ML-r²SCAN gives intermetallic Ni2In2Sn (P-3m1, #164) a stiffness coefficient c11 of 177 GPa.
ML-r²SCAN predicts that YbCo2Si2 (ytterbium cobalt silicide) (C2, #5) has a stiffness coefficient c11 of 248 GPa.
ML-r2SCAN+rVV10 gives Ba2SrZnTe4 (barium strontium zinc telluride) (P4_2/m, #84) a stiffness coefficient c11 of 56 GPa.
ML-r²SCAN predicts that Li4Ba3Ge4 (lithium barium germanide) (Immm, #71) has a stiffness coefficient c11 of 66 GPa.
ML-r2SCAN+rVV10 gives Cs2Ce2Te5 (cesium cerium telluride) (Cmce, #64) a stiffness coefficient c11 of 49 GPa.
ML-r²SCAN predicts that Y6Ta4Fe7Si10 (yttrium tantalum iron silicide) (P4mm, #99) has a stiffness coefficient c11 of 214 GPa.
ML-r²SCAN predicts that VBAsO (P4/nmm) has a stiffness coefficient c11 of 237 GPa.
ML-r²SCAN gives intermetallic ZrRuRhIn (F-43m, #216) a stiffness coefficient c11 of 304 GPa.
ML-r²SCAN predicts that intermetallic Zr3Ti2Zn3 (Immm, #71) has a stiffness coefficient c11 of 146 GPa.
ML-r²SCAN predicts that Ti8Nb3V2Si8 (titanium niobium vanadium silicide) (R3m, #160) has a stiffness coefficient c11 of 318 GPa.
ML-r²SCAN gives intermetallic Pt2Au (I4/mmm, #139) a stiffness coefficient c11 of 306 GPa.
ML-r²SCAN gives DyPd8P2 (dysprosium palladium phosphide) (C2/m, #12) a stiffness coefficient c11 of 213 GPa.